Estimates for ideal, clean interfaces

According to surrogate r²SCAN+rVV10, a MgPd (111)/BaF<sub>2</sub> (111) stack (remark: this method failed a lab check: work of separation) has a work of separation per unit area of 1.11 J m-2.